## TiRb₂O₄ (C2/c, #15)
ML-HSE06 results
electronic part of the relative permittivity (εel): 2.6

## Rh₂Cu₂Np (I4/mmm, #139)
ML-r2SCAN results
formation enthalpy: -0.3 eV/atom

## SrZr₀.₂₅Hf₀.₇₅O₃–SrSnO₃ heterointerface on PbZrO₃(001)
an ML model of a dielectric-dependent hybrid + SOC results
remark: this method failed a lab check
valence-band edge of the first layer above that of the second layer: 0.1 eV

## Fe₄CdCr₂Te₄S₆ (I4̄2m, #121)
ML-r2SCAN results
shear modulus: 15 GPa

## Ag₆In₂ZrSb₆ (Cmcm, #63)
ML-r2SCAN+rVV10 results
plasma energy ħω_p: 3.2 eV

## Bi₉YTe₄Br₂₂ (Imm2, #44), (100) facet
ML-r2SCAN+rVV10 results
E_vac − E_VBM: 6.4 eV

## TiZn₂SiP₄ (I4̄, #82), V_P
ML-HSE06 results
remark: further charges may be stable
charge-state transition level (+/0) referenced to the VBM: 0.9 eV

## LaGaO3/CaHfO3 on Ba0.5Sr0.5TiO3(001)
an ML model of a dielectric-dependent hybrid + SOC results
remark: this method failed a lab check
conduction-band edge of the second layer above that of the first layer: 0.8 eV